Machine-learning estimates, not calculations

magnesium telluride (101̄0) [P6₃mc]/Mg₄Nb₂O₉(0001) [P3̄c1] stack by ML-predicted r²SCAN+rVV10 -> work of separation 0.88 J m-2
aluminum(100) [Fm3̄m]/hafnium dihydride (101) [I4/mmm] stack by ML-predicted r²SCAN+rVV10 -> work of separation 2.21 J m-2
Pm-3m HoTl(110) on Pnma Cd2GeAs4(001) by ML-predicted r²SCAN+rVV10 (remark: this method failed a lab check: work of separation) -> work of separation 1.47 J m-2
lithium antimonide (111) [Fm3̄m]/Ca₄As₂O(101) [I4/mmm] stack by ML-predicted r²SCAN+rVV10 -> work of separation 1.03 J m-2
sodium fluoride (100) [Fm3̄m]/CaPtO₃(001) [Cmcm] stack by ML-predicted r²SCAN+rVV10 -> work of separation 0.58 J m-2
aluminum(001)–dimolybdenum nitride (101) (anti-anatase structure) interface by ML-predicted r²SCAN+rVV10 (remark: this method has passed no lab check, and failed one on pairs that react) -> work of separation 3.18 J m-2
P63/mmc AuSn(0001) on R-3m Sr2NBr(10-14) by ML-predicted r²SCAN+rVV10 (remark: this method failed a lab check: work of separation) -> work of separation 1.2 J m-2
LaRh(010) [Cmcm]/dinickel boride (101) [I4/mcm] stack by ML-predicted r²SCAN+rVV10 -> work of separation 3.06 J m-2
titanium digermanide (010) [Fddd]/magnesium bromide (0001) [P3̄m1] stack by ML-predicted r²SCAN+rVV10 (remark: this method failed a lab check: work of separation) -> work of separation 0.22 J m-2
Al3Sc(111) on MoSi2(101) (molybdenum disilicide structure) by ML-predicted r²SCAN+rVV10 (remark: this method has passed no lab check, and failed one on pairs that react) -> work of separation 2.76 J m-2
lithium peroxide (101̄0) [P6₃/mmc]/copper antimony disulfide (001) [Pnma] stack by ML-predicted r²SCAN+rVV10 -> work of separation 0.37 J m-2
zirconium diboride (101̄1) [P6/mmm]/gallium antimonide (100) [F4̄3m] stack by ML-predicted r²SCAN+rVV10 (remark: this method failed a lab check: work of separation) -> work of separation 1.83 J m-2
dititanium oxide (011̄1) [P3̄m1]/tricalcium tungstate (001) [P2₁/c] stack by ML-predicted r²SCAN+rVV10 (remark: this method failed a lab check: work of separation) -> work of separation 2.42 J m-2
Pm-3m AuZn(111) on P63/mmc GaSe(0001) by ML-predicted r²SCAN+rVV10 (remark: this method failed a lab check: work of separation) -> work of separation 0.46 J m-2
Pm-3m LuMg(110) on I41/amd CaCrO4(110) by ML-predicted r²SCAN+rVV10 (remark: this method failed a lab check: work of separation) -> work of separation 2.78 J m-2
Pb₂OClF(001) [Cmme]/platinum diarsenide (100) [Pa3̄] stack by ML-predicted r²SCAN+rVV10 -> work of separation 0.66 J m-2
P6/mmm TiB2(0001) on R-3 ZnTiO3(0001) by ML-predicted r²SCAN+rVV10 (remark: this method failed a lab check: work of separation) -> work of separation 3.24 J m-2
P21/c Pb2O3(100) on Pmc21 AlGaN2(100) [wurtzite (11-20)] by ML-predicted r²SCAN+rVV10 -> work of separation 1.3 J m-2
LaCuO₃(101̄4) [R3̄c]/germanium selenide (001) [Pnma] stack by ML-predicted r²SCAN+rVV10 (remark: this method failed a lab check: work of separation) -> work of separation 1.44 J m-2
yttrium fluoride (010) [Pnma]/ruthenium diantimonide (110) [Pnnm] stack by ML-predicted r²SCAN+rVV10 -> work of separation 0.33 J m-2
Fm-3m Co2FeAl(110) on P63/mmc Pr(0001) by ML-predicted r²SCAN+rVV10 -> work of separation 3.05 J m-2
lithium chloride (100) [Fm3̄m]/BiGaO₃(001) [Pcca] stack by ML-predicted r²SCAN+rVV10 -> work of separation 0.47 J m-2
P4/mmm MnPt(001) on Fm-3m MgS(100) by ML-predicted r²SCAN+rVV10 (remark: this method failed a lab check: work of separation) -> work of separation 1.1 J m-2
calcium monophosphide (101̄0) [P6̄2m]/copper gallium diselenide (110) [I4̄2d] stack by ML-predicted r²SCAN+rVV10 -> work of separation 1.21 J m-2
barium magnesium niobate (112̄0) [P3̄m1]/uranium trioxide (110) [Pm3̄m] stack by ML-predicted r²SCAN+rVV10 -> work of separation 1.66 J m-2
indium phosphide (111)B [F4̄3m]/KErS₂(0001) [R3̄m] stack by ML-predicted r²SCAN+rVV10 -> work of separation 0.56 J m-2
cerium(001)–tantalum nitride (001) (rock salt structure) interface by ML-predicted r²SCAN+rVV10 (remark: this method has passed no lab check, and failed one on pairs that react) -> work of separation 2.19 J m-2
cobalt(101̄0) [P6₃/mmc]/silver aluminum telluride (101) [I4̄2d] stack by ML-predicted r²SCAN+rVV10 (remark: this method failed a lab check: work of separation) -> work of separation 1.7 J m-2
La₃TaO₇(001) [Cmcm]/bismuth oxyselenide (101) [I4/mmm] stack by ML-predicted r²SCAN+rVV10 -> work of separation 0.98 J m-2
Cmcm ZrSi2(010) on Fm-3m TiN(100) by ML-predicted r²SCAN+rVV10 -> work of separation 1.95 J m-2
P42/mnm RuO2(101) on P63/mmc ZrNi3(0001) by ML-predicted r²SCAN+rVV10 -> work of separation 3.52 J m-2
silver indium sulfide (101) [I4̄2d]/barium zirconate (110) [Pm3̄m] stack by ML-predicted r²SCAN+rVV10 -> work of separation 0.97 J m-2